# Estimates from a network trained on simulations for possibly hypothetical materials (not simulated directly)

According to ML-r²SCAN, Mo at infinite dilution in Hf (hafnium) (P63/mmc, hexagonal) has a heat of solution ΔH_sol from the pure element of 1.16 eV.

According to ML-r²SCAN, the (110) surface of Cs2O (Fm-3m) has a surface energy of 0.18 J m-2.

At the ML-HSE06 + SOC level, the In0.0625Al0.125Ga0.8125As–GaAs1−xPx (x = 0.1875) heterointerface grown on GaAs(110) (remark: this method failed a lab check) shows a conduction band lineup (second layer measured from the first layer) of 0.02 eV.

According to ML-r²SCAN, La2Si2O7 (lanthanum disilicate) (P21/m, monoclinic) has a formation enthalpy of -3.50 eV atom⁻¹.